cubic Ti in No. 229, dilute Ge impurity by ML-r²SCAN -> enthalpy of dissolution of the solute from its elemental form -1.48 eV
largely disordered AlBa on an a-ZrO₂ substrate by ML-r²SCAN (remark: a learned potential made the glass; this method failed a lab check) -> eWF 3.52 eV
(001)-oriented tetragonal Ag₂CuSe₄Si surface in No. 121 by ML-r2SCAN+rVV10 -> work function 5.22 eV
Pt₃Sn(111)–monolayer antimony telluride interface by ML-r2SCAN+rVV10 -> unrelaxed separation energy per unit area 1.30 J/m²
orthorhombic Mo₂Ni₃Pd₃W in No. 59, neutral Ni monovacancy (VNi), nickel chemical potential at its upper limit by ML-r²SCAN -> defect formation enthalpy ΔHf 2.10 eV
MnV2(PO4)3 in C2/c, (11-1) surface by ML-r²SCAN -> surface energy per unit area 0.79 J/m²
cubic H₆KMn₂ in No. 225 by ML-r²SCAN -> estimated band gap Eg 0.00 eV
(101̄0)-oriented hexagonal CoRh₂ surface in No. 194 by ML-r²SCAN -> surface energy per unit area 2.26 J/m²
Ti6Pb2O in I4/mmm by ML-r²SCAN -> Drude plasma frequency 1.88 eV
orthorhombic CrO₄TiZn in No. 74 by ML-r²SCAN (remark: without LO-TO splitting) -> highest-frequency Γ mode without LO–TO splitting 666 1/cm
(101̄)-oriented monoclinic La₆O₁₈PdTa₃ surface in No. 15 by ML-r2SCAN+rVV10 -> ionization potential 5.19 eV
tantalum(111) with a palladium(100) overlayer by ML-r2SCAN+rVV10 (remark: this method failed a lab check) -> work of separation W_sep 5.60 J/m²
La2Si2O7 in C2/c, La on Si's site by ML-DD-RSH-CAM (remark: further charges may be stable) -> trap level Et − Ev (1+/0) 2.07 eV
(021)-oriented orthorhombic Al₂GeO₅ surface in No. 63 by ML-r²SCAN -> surface energy per unit area 1.17 J/m²
Hf6Ag5Ir in Cmmm by ML-r²SCAN -> heat of formation -0.15 eV per atom
tetragonal Ca₃Na₆O₃Sr₂Y in No. 113 by ML-r2SCAN+rVV10 -> heat of formation -1.28 eV per atom
β-AsLiSe₂, Fe-for-Li substitution (FeLi), in the growth limit that most favours this defect by ML-r2SCAN with HSE06 band edges (remark: further charges may be stable) -> defect formation energy E^f for a mid-gap Fermi level 0.47 eV
glassy SrO-ZrO₂-HfO₂ (molar ratio 54:31:15) by ML-r2SCAN with HSE06's shift (remark: a learned potential made the glass; this method failed a lab check) -> estimated band gap energy by the Tauc method 5.17 eV
WPt on an a-HfSiO₄ substrate, interfacial oxygen 7 nm⁻² by ML-r²SCAN (remark: a learned potential made the glass) -> unrelaxed interfacial separation energy per unit area 1.22 J/m²
(112̄0)-oriented hexagonal O₈Sn₃Sr₂ surface in No. 186 by an ML model of the study of adsorption in HSE06 (starting from r2SCAN's structures) -> hydrogen adsorption energy calculated with the HSE06 hybrid functional -0.11 eV
(112̄0)-oriented trigonal ordered InSb₀.₁₂₅P₀.₈₇₅ surface in No. 156, from the bulk band edges by ML-r²SCAN -> ionization potential 5.00 eV
orthorhombic Cd₂HgSSe₂ in No. 36, La-for-Hg substitution (LaHg), in the growth limit that most favours this defect by ML-r2SCAN+rVV10 with HSE06 band edges (remark: further charges may be stable) -> defect formation energy E^f for a mid-gap Fermi level 0.93 eV
Br in Pd at 450 K by ML-r²SCAN -> free energy change per solute atom on segregation from the bulk to grain boundaries -0.82 eV
MgZrO3 in Cmcm, (010) surface, from the bulk band edges by ML-HSE06 -> ionization potential 7.13 eV